The numbers that follow are not calculations or measurements: all are machine-learned estimates of what the specified method would give. Some random noise has been added.

Based on ML-DFT-HSE06, the E_bind for neutral defects (energy released on pairing) for substitutional silicon adjacent to a ruthenium interstitial defect in diamond-cubic germanium is estimated at 0.2 eV.
Applied to Co on Si's site next to interstitial Au in zinc-blende SiGe (F-43m, an ordered alloy), ML-DFT-HSE06 gives the binding energy (positive if they attract) (between neutral defects) as about 2.33 eV.
Going by ML-DFT-HSE06, the incremental interstitial binding energy for an interstitial chlorine atom added to a vacancy with four Al on neighbouring lattice sites in Si (remark: all defects neutral) should be 5.40 eV.
Density functional theory with ML-DFT-HSE06 puts the binding energy (positive if they attract) (between neutral defects) for the Zr-Cu pair (Zr_{Ge}–Cuᵢ) in germanium (Ge) at 2.14 eV.
For a complex of the iron interstitial and the chlorine interstitial in diamond cubic elemental silicon, the ML-DFT-HSE06 binding energy (neutral pair from neutral constituents, positive if bound) is 0.4 eV.
Checked the ML-DFT-HSE06 E_bind for neutral defects (energy cost of separating the pair) for a Hf_Ge-O_i pair in zinc blende SiGe (ordered alloy structure) and got 2.19 eV.
In ML-DFT-HSE06, the interstitial binding energy (relative to the existing neutral cluster and a distant neutral interstitial, positive if bound) associated with one palladium atom in an interstitial position attached to a vacant site bordered by one Ge in substitutional positions in silicon-I is 4.2 eV.
Next is a cluster of two As and one P substituted next to a vacancy in germanium (remark: all defects neutral), where ML-DFT-HSE06 puts the total vacancy-dopant binding energy at 4.7 eV.
We consider the NSe2V cluster in diamond-cubic germanium, for which the ML-DFT-HSE06 overall cluster binding energy (all species neutral, positive when more stable than the fully separated parts) is about 6.3 eV.
